Surrogate-model predictions for materials that may not exist (not simulated directly):

Q: What does ML-r2SCAN+rVV10 with HSE06 band edges give for a film of Pd(111) on BaO-ended BaTiO₃(001)?
A: The Φ_Bn is 2.4 eV.

Task: estimate the ML-r2SCAN+rVV10 with HSE06 band edges result for a hexagonal InN(101̄0)/hexagonal BeO(101̄0) junction, fit 2.
Answer: valence band discontinuity ΔE_v (positive if higher in InN) 2.6 eV